crystal	method	remark	E_v(first layer) - E_v(second layer) [eV]
AgTa0.25Nb0.75O3/Sr0.5Pb0.5Sn0.5Ti0.5O3 on LaGaO3(001)	an ML model of a dielectric-dependent hybrid with spin–orbit coupling	this method failed a lab check	-0.07
LaInO₃/BaSnO₃ heterojunction on a (001) PbHf₀.₇₅Sn₀.₂₅O₃ substrate	an ML model of a dielectric-dependent hybrid with spin–orbit coupling	this method failed a lab check	0.64
NaNbO₃/SrTiO₃ heterojunction on a (001) GdScO₃ substrate	an ML model of a dielectric-dependent hybrid with spin–orbit coupling	this method failed a lab check	-0.22
Y₀.₅Bi₀.₅Sc₀.₅In₀.₅O₃/NaTaO₃ heterojunction on a (001) SrTiO₃ substrate	an ML model of a dielectric-dependent hybrid with spin–orbit coupling	this method failed a lab check	1.22
PbHfO₃/SrTi₀.₇₅Sn₀.₂₅O₃ heterojunction on a (001) AgSbO₃ substrate	an ML model of a dielectric-dependent hybrid with spin–orbit coupling	this method failed a lab check	0.98
β-Ga₁.₂₅Al₀.₇₅O₃/β-Ga₁.₇₅In₀.₂₅O₃ heterojunction on a (010) β-Al₀.₅Ga₁.₅O₃ substrate	an ML model of a dielectric-dependent hybrid with spin–orbit coupling	this method failed a lab check	0.03
β-Al₀.₂₅In₀.₂₅Ga₁.₅O₃/β-Ga₀.₅Al₁.₅O₃ heterojunction on a (001) β-Ga₂O₃ substrate	an ML model of a dielectric-dependent hybrid with spin–orbit coupling	this method failed a lab check	0.29
β-Ga₁.₂₅Al₀.₇₅O₃/β-Ga₀.₅Al₁.₅O₃ heterojunction on a (001) β-In₂O₃ substrate	an ML model of a dielectric-dependent hybrid with spin–orbit coupling	this method failed a lab check	0.28
β-AlGa₀.₇₅In₀.₂₅O₃/β-Ga₀.₅Al₁.₅O₃ heterojunction on a (010) β-Ga₂O₃ substrate	an ML model of a dielectric-dependent hybrid with spin–orbit coupling	this method failed a lab check	0.05
Ba₀.₅Ca₀.₅Sn₀.₅Ti₀.₅O₃/NaNb₀.₅Ta₀.₅O₃ heterojunction on a (001) PbTiO₃ substrate	an ML model of a dielectric-dependent hybrid with spin–orbit coupling	this method failed a lab check	-0.23
β-AlGa₀.₇₅In₀.₂₅O₃/β-AlGa₀.₅In₀.₅O₃ heterojunction on a (001) β-Al₀.₅Ga₁.₅O₃ substrate	an ML model of a dielectric-dependent hybrid with spin–orbit coupling	this method failed a lab check	-0.22
NaSbO3/SrZr0.5Sn0.5O3 on BiGa0.75Sc0.25O3(001)	an ML model of a dielectric-dependent hybrid with spin–orbit coupling	this method failed a lab check	-0.24
PbTi₀.₅Sn₀.₅O₃/SrSn₀.₂₅Zr₀.₇₅O₃ heterojunction on a (001) LaYO₃ substrate	an ML model of a dielectric-dependent hybrid with spin–orbit coupling	this method failed a lab check	1.15
SrSnO₃/SrTi₀.₇₅Zr₀.₂₅O₃ heterojunction on a (001) SrHf₀.₂₅Sn₀.₇₅O₃ substrate	an ML model of a dielectric-dependent hybrid with spin–orbit coupling	this method failed a lab check	-0.78
AgSb₀.₂₅Ta₀.₇₅O₃/KSb₀.₇₅Nb₀.₂₅O₃ heterojunction on a (001) K₀.₅Ag₀.₅TaO₃ substrate	an ML model of a dielectric-dependent hybrid with spin–orbit coupling	this method failed a lab check	0.76
KNbO3/Y0.5Bi0.5Sc0.25Lu0.75O3 on SrTiO3(001)	an ML model of a dielectric-dependent hybrid with spin–orbit coupling	this method failed a lab check	-1.23